Output of a DFT surrogate (not first-principles results).

With ML-r2SCAN meta-GGA, we obtain for amorphous Hf0.74La0.26O1.383N0.324 (remark: a learned potential made the glass) a zero-frequency dielectric constant of 22.6.
With ML-HSE06 + SOC, we obtain for the Zn0.4375Cd0.5625Se/In0.25Al0.5625Ga0.1875As0.375Sb0.625 heterojunction, coherently strained to (001)-oriented Zn0.375Cd0.625Se (remark: this method failed a lab check) a conduction-band edge of In0.25Al0.5625Ga0.1875As0.375Sb0.625 above that of Zn0.4375Cd0.5625Se of 0.82 eV.
Calculations on Mn2TeO3Br2 (P21/m, monoclinic) with ML-r2SCAN+U+rVV10 yield a formation energy from the elements of -1.45 eV/atom.
Calculations on In on the Cd site in Cd3Mg2Te5 (I-4m2, tetragonal) with ML-DD-RSH-CAM (remark: further charges may be stable) yield a transition level ε(+/0) measured from the VBM of 2.38 eV.
With ML-r2SCAN meta-GGA, we obtain for SnGe2O6 (C2/c, monoclinic) an electron effective mass of 0.35 m0.
With ML-r2SCAN meta-GGA, we obtain for CdSe(000-1) covered by ZrC an interfacial energy γ of -0.23 J/m2.
Calculations on Cd2ScSbO6 (P21/c) with ML-r2SCAN meta-GGA (remark: without LO-TO splitting) yield an ω_max(Γ) of 733 cm-1.
With ML-r2SCAN meta-GGA, we obtain for C40H28N2NiO6 (P-1) an estimated VBM–CBM gap of 1.62 eV.
With ML-r2SCAN meta-GGA, we obtain for Ir4PtLa2P3 (P-4m2, tetragonal) a bulk modulus B0 of 195 GPa.
With ML-r2SCAN meta-GGA, we obtain for the (010) surface of VBiAs2Pb2O9 (Pmn21) (from the bulk band edges) an ionization potential of 6.11 eV.
With ML-HSE06 hybrid DFT, we obtain for a Hf vacancy defect in Hf2CsN3 (P-3m1, trigonal) (remark: further charges may be stable) a transition level ε(+/0) measured from the VBM of 0.81 eV.
Calculations on Al2GaW3(10-10) (P63/mmc, hexagonal) with ML-r2SCAN meta-GGA yield an E_surf of 1.93 J/m2.